Machine-learning estimates, not calculations

At the estimated HSE06 level, K on the Zr site beside Ba on the Zr site in monoclinic ZrO2 (remark: shallow levels aren't counted) shows a thermodynamic charge transition level (-3/-5) from the valence band of 2.46 eV.
According to ML-HSE06, a complex of Ca at an Al site and a Hf atom occupying an Al site in α-Al2O3 (R-3c) has an energy released by the reaction Ca_Al(-1) + Hf_Al(-1) → Ca_Al–Hf_Al(-2) of -0.01 eV.
At the surrogate HSE06 level, Ag on Zr's site next to N on O's site in Hf0.5Zr0.5O2 in hafnia's polar orthorhombic form, with Hf and Zr in alternate (001) planes shows a fixed-charge binding energy for Ag_Zr(-1) + N_O(+5) → Ag_Zr–N_O(+4) of 3.11 eV.
At the estimated HSE06 level, Ge on Si's site next to interstitial Fe in 3C-SiC shows a binding energy (positive if they attract) (Ge_Si(0) + Fe_i(+2) → Ge_Si–Fe_i(+2)) of -0.05 eV.
At the estimated HSE06 level, the first-neighbour pair formed by N occupying one O site and Cu at an interstitial site in HfO2 (Pca21) shows a pair binding energy at total charge -4 of 0.06 eV.
At the surrogate HSE06 level, the Ag_In-F_i pair in bixbyite In2O3 shows an energy gain upon Ag_In(0) + F_i(-1) → Ag_In–F_i(-1) of 0.58 eV.
At the ML-HSE06 level, zinc at an indium site next to a Ni_i interstitial in ZB InP (remark: shallow levels aren't counted) shows a 0/-1 level, VBM-referenced of 0.8 eV.
According to ML-HSE06, a single Ni atom replacing Al and one Sn atom in place of a host Al atom on neighbouring sites in wurtzite AlN (remark: shallow levels aren't counted) has a CBM-referenced depth of ε(0/-1) of 1.04 eV.
According to ML-HSE06, N on the O sublattice next to a single Fe interstitial in quartz-type GeO2 (remark: shallow levels aren't counted) has a transition level above valence band (0/-1) of 4.93 eV.
According to estimated HSE06, an interstitial C atom next to N on the Ge sublattice in germanium has a binding energy (positive if they attract) (Fermi level at the valence band's top) of 2.37 eV.
At the ML-HSE06 hybrid DFT level, a pair made of a vanadium interstitial defect and a Cr interstitial defect in zinc-blende SiGe (an ordered alloy) (remark: shallow levels aren't counted) shows a (0/+1) donor level above the valence band of 0.87 eV.
At the estimated HSE06 level, Hf on Ga's site next to Sn on Ga's site in hexagonal GaN shows a pair binding energy at total charge +1 of -0.33 eV.
According to estimated HSE06, a complex of a Te_Sb substitution and a Cl atom at an interstitial site in cubic GaSb has a E_B (neutral) of 0.85 eV.
According to ML-estimated HSE06, interstitial Te with charge -2 in rhombohedral LiTaO3 has a kinetic barrier to long-range diffusion of 1.22 eV.
According to ML-estimated HSE06, substitutional Sn on the Zn sublattice next to a Li interstitial in wurtzite ZnO (remark: shallow levels aren't counted) has a thermodynamic charge transition level (+3/+1) from the valence band of 1.92 eV.
According to ML-HSE06, substitutional Zn on the B site immediately neighbouring the B interstitial in BN (F-43m) has a binding energy (attraction positive) for Zn_B(0) + B_i(+1) → Zn_B–B_i(+1) of 1 eV.
At the estimated HSE06 level, the Nb_Zn-F_i pair in zinc-blende ZnS shows a complex binding energy for total charge +1 of 0.3 eV.
According to estimated HSE06, Sb substituting for Si beside Ga in place of one Si atom in beta-Si3N4 has a binding energy of the complex formed via Ga_Si(-1) + Sb_Si(+1) → Ga_Si–Sb_Si(0) of 0.58 eV.
According to ML-predicted HSE06, Sc substituting for Mo and Be at an interstitial site side by side in bulk 2H-MoS2 has an energy released by the reaction Sc_Mo(-2) + Be_i(+2) → Sc_Mo–Be_i(0) of 2.11 eV.
At the surrogate HSE06 level, a nearest-neighbor pair of Zr on the La site and Cd on the La site in hexagonal La2O3 (remark: shallow levels aren't counted) shows a transition level for +2/+1 relative to the VBM of 0.6 eV.
At the ML-estimated HSE06 level, a complex of As at an O site and B substituting for Mg in rock-salt MgO (remark: shallow levels aren't counted) shows a thermodynamic charge transition level (+2/+1) from the valence band of 1.99 eV.
According to ML-estimated HSE06, a nearest-neighbor pair of a Cu interstitial and Ni in place of one La atom in rhombohedral LaAlO3 (R-3c) (remark: shallow levels aren't counted) has a transition level for +4/+3 relative to the VBM of 0.2 eV.
According to ML-HSE06, a nearest-neighbor pair of S in place of one O atom and a Ca_Si substitution in sinoite (Si2N2O) (remark: shallow levels aren't counted) has a charge transition level (+2/+1) below the conduction band minimum of 5.46 eV.
According to estimated HSE06, Ga substituting for O directly beside the Ge_Si substitutional defect in α-quartz SiO2 has a binding energy of the neutral pair of 1.03 eV.